At the ML-r2SCAN level, Na3VO3Se [R3c] (at 300 K) shows a median speed of heat-carrying phonons of 2.2 km/s. At the ML-r2SCAN level, intermetallic Hf₃Zr₂Pt₃ [P6₃/mcm, no. 193] shows a mean interband ε″ (800–2500 nm) of 34. At the ML-r2SCAN+rVV10 level, Ba₂MgAl₂As₄ (barium magnesium aluminum arsenide) [C2/m, no. 12] shows a gravimetric heat capacity at constant volume (298 K) of 0.32 J/(g K). According to ML-r2SCAN, KBiWO₄F₂ [P2₁2₁2₁, no. 19] has an estimated Eg (direct) of 4.0 eV. At the ML-r2SCAN+rVV10 and r2SCAN level, Ga₃AlSb₄ (gallium aluminum antimonide) [P4̄3m, no. 215] shows a binding energy E_pol of a hole polaron of 2.0 meV. According to ML-r2SCAN, intermetallic Zr₂VIr [P4/mmm, no. 123] has a formation energy with SOC of -0.5 eV per atom. At the ML-r2SCAN+U level, Ni₃Mo₂O₇ (nickel molybdenum oxide) [Cc, no. 9] (at 300 K) shows a lattice thermal conductivity including grain-boundary scattering (100 nm grains) of 4.3 W/m·K. At the ML-r2SCAN+rVV10 shifted to the HSE06 gap level, N₁₃H₁₄O₄ [P1̄, no. 2] shows a direct absorption coefficient at 589 nm of 0 per μm. According to ML-r2SCAN, intermetallic Ba₂RhMg₂ [C2/m, no. 12] has an imaginary dielectric function ε2 (interband only) at 2 eV of 12. According to ML-r2SCAN, Na₂MnF₆ (sodium manganese fluoride) [P4₂/mnm, no. 136] (at 300 K) has a lattice thermal conductivity along the c axis of 2.0 W/m·K. According to ML-r2SCAN, TiTa4W3 [P4/mmm] has an atomization energy per atom of 7.6 eV per atom. According to ML-r2SCAN, intermetallic La₉Mg₂Zr₃Al₃₀ [Pmma, no. 51] has an RMS Fermi velocity of 3.8 ×10⁵ m/s.